To the reader: each result here is what a machine-learned model estimates the named functional would give, not a calculation or measurement. Some random noise has been added.

Property: binding energy (positive if they attract) (between neutral defects); system: Cd_Si-B_i in 3C-SiC (#216); estimated HSE06 value: 2.7 eV.
We report the estimated HSE06 binding energy (positive if they attract) (between neutral defects) for the (O_{i}–Br_{Sb}) defect complex in zinc-blende GaSb (F-43m) as about 1.5 eV.
Turning to Ta (110) deposited over 2.6e14 Cl atoms per square centimetre on orthorhombic perovskite-structured YAlO₃ (100) (remark: not checked against measurements), the estimated r2SCAN work of separation after relaxation amounts to 0.72 J m⁻².
Our estimated r2SCAN estimate of the bulk-to-interface segregation energy for the Pd_i defect at the NiSi₂/Ge (111) interface (remark: an idealized interface) is -0.9 eV.
The short answer is that the estimated HSE06 pairing energy (neutral pair from neutral constituents, > 0 is attractive) for the complex formed by Br on a lattice site and Sr on a lattice site in α-germanium is about 3.2 eV.
The table lists the estimated HSE06 trapping energy (energy released when the neutral cluster binds one more neutral interstitial) for a complex of one vacancy and two N on adjoining lattice sites in elemental silicon-I with an interstitial Hf atom attached as about 3.72 eV.
Q: What is the estimated r2SCAN+rVV10 relaxed work of separation (cost per unit area of detaching the film, with the impurity on the more favourable face) for the interface between Ir (111) and ruthenium diboride-structured OsB₂ (210) containing 1.0e15 S atoms per square centimetre (remark: this method has passed no lab check, and failed one on pairs that react)? A: 1.9 J m⁻².
This section concerns the complex formed when the Au_i defect joins the Bi3V cluster in diamond cubic Si (Fd-3m) (remark: all defects neutral), whose stepwise interstitial binding energy in estimated HSE06 is about 2.0 eV.
System: interstitial Mo sitting between the Pt₂Si film and the SiGe (100) surface (remark: an idealized interface); functional: estimated r2SCAN; bulk-to-interface segregation energy: -0.3 eV.
The estimated r2SCAN data give the interface segregation energy (referenced to the dopant inside the semiconductor, negative if the best interface site attracts it) for the NiP₃ (relaxed from COD 1526484)/Si (110) interface with S on a host lattice site (remark: an idealized interface) as -1.75 eV.
We report the estimated HSE06 E<sub>bind</sub> (energy cost of separating the pair) for neutral defects for a defect pair of Y on the Si site and Be on the Ge site in zinc-blende SiGe (ordered alloy phase) as 1.6 eV.
At the estimated r2SCAN level, the segregation energy (best interface site versus semiconductor bulk, negative values favour pile-up) for the B-on-Si substitution where amorphous Dy₀.₉Si₀.₁O₁.₅₅ meets SiGe (100) (remark: an idealized interface; a learned potential made the glass) is -0.8 eV.
Modelling the vacancy-Ag pair ($\mathrm{v_{Al}}$–$\mathrm{Ag_{Al}}$) in alpha-Al$_{2}$O$_{3}$ (R$\bar{3}$c, No. 167) with estimated HSE06, one finds that the binding energy (positive if they attract) (between neutral defects) is about 0.9 eV.
If you need the binding energy Eb (neutral pair from neutral constituents, energy cost of separating the pair) for As on Ge's site next to Se on Ge's site in diamond-cubic Ge (Fd-3m), estimated HSE06 gives 0.76 eV.
With exchange and correlation described by estimated HSE06, the binding energy of the complex for neutral pair from neutral constituents (positive if bound) for a complex of Au at an interstitial site and a Te-for-C substitution in 4H-SiC is about 1.6 eV.
[estimated r2SCAN] The bulk-to-interface transfer energy (dopant energy at the best interface site minus that in the semiconductor) for an extra Fe atom between lattice sites in the interfacial region of C₄₉-TiSi₂/Ge (110) (remark: an idealized interface) is -3.7 eV.
Within estimated r2SCAN, the segregation energy (best interface site versus semiconductor bulk, negative values favour pile-up) for an interstitial Ru atom located at the Si (111)/ZrMo₂ (relaxed from COD 1522745) boundary (remark: an idealized interface) comes to -2.66 eV.
